A machine-learned model estimated all of the following values to approximate the stated functional; they are not calculations or measurements. Some random noise has been added.

With exchange and correlation described by surrogate HSE, the cluster binding energy (isolated neutral vacancy and dopants minus the neutral cluster) for a dopant-vacancy complex of composition MgSnV in Ge is 2.3 eV.
At the surrogate HSE level, the binding energy (neutral defects, energy cost of separating the pair) for interstitial Al next to interstitial B in zinc-blende SiGe (F-43m, an ordered alloy) is 1.86 eV.
With surrogate HSE, the E_b (> 0 is attractive) for neutral pair from neutral constituents for a pair made of the Li interstitial and substitutional Mg (Li_{i}–Mg_{Si}) in silicon is 1.53 eV.
What does surrogate HSE give for the trap binding energy (last interstitial only, all species neutral, positive if trapped) of the defect in diamond cubic Si (Fd-3m) made by adding a single Fe interstitial to a vacancy with two Sb on neighbouring lattice sites? 2.8 eV.
Entry for the P(Ge)–Sᵢ center in zinc-blende Si₀.₅Ge₀.₅ (an ordered alloy): surrogate HSE E_bind for neutral pair from neutral constituents (positive = bound) = 1.1 eV.
Going by surrogate HSE, the vacancy-dopant cluster binding energy (amount by which the neutral cluster lies below all its isolated neutral parts) for a monovacancy with one P and three Bi substituted in its first shell in Si (elemental silicon) should be 7.0 eV.
If you need the binding energy (neutral defects, > 0 is attractive) for As on Ge's site next to S on Ge's site in diamond-cubic Ge (Fd-3m), surrogate HSE gives 1.3 eV.
In the case of the Agᵢ-Cd_Ge complex in germanium, the association energy (positive means attraction) for neutral pair from neutral constituents from surrogate HSE is about 1.8 eV.
Surrogate HSE predicts the pair binding energy for neutral defects (isolated defects minus complex) for a substitutional Ag dopant adjacent to a Cr interstitial defect (Ag_{Si}–Cr_{i}) in Si to be about 1.69 eV.
